Machine-learning estimates, not calculations

compound, functional, remark, work of separation [J/m²]
Imma BaAg2(011) on Im-3m Mo(110), ML-estimated r2SCAN+rVV10, -, 1.89
C2/m Ni3Sn4(20-1) on Pmn21 Ag3PSe4(010), ML-estimated r2SCAN+rVV10, this method failed a lab check: work of separation, 1.36
Zr2Si(211) grown on MgAu(110), ML-estimated r2SCAN+rVV10, -, 2.45
Cu(110) grown on tetragonal YSi2(001), ML-estimated r2SCAN+rVV10, -, 2.91
I4/mcm Hf2Si(211) on Fm-3m Ir(111), ML-estimated r2SCAN+rVV10, -, 5.37
Cmc21 BaMgF4(010) on Pca21 HfO2(110), ML-estimated r2SCAN+rVV10, -, 1.22
P63/mmc Mg(0001) on P4/nmm SrHBr(001), ML-estimated r2SCAN+rVV10, this method failed a lab check: work of separation, 0.18
MoB2(01-12) grown on Bi2S3(100), ML-estimated r2SCAN+rVV10, this method failed a lab check: work of separation, 1.24
Co2Si(100) grown on Mn2Au(001), ML-estimated r2SCAN+rVV10, -, 4.35
Fm-3m Ir(111) on R-3m LiRhO2(0001), ML-estimated r2SCAN+rVV10, this method failed a lab check: work of separation, 1
Fe(110) in contact with NaTaO3(010), ML-estimated r2SCAN+rVV10, this method failed a lab check: a work of adhesion's change between two substrates, 0.72
Pm-3m Ti3AlC(100) on Pmmn Cu3Ge(001), ML-estimated r2SCAN+rVV10, -, 3